the WSe2 monolayer/Re (10-10) interface was studied in ML-r2SCAN+rVV10, where its work per unit area to rigidly separate the interface equals 1.28 J m⁻².
Within ML-r2SCAN+rVV10, monolayer SnSe2 on Cu(100) is found to have a work per unit area to rigidly separate the interface of 3.07 J m⁻².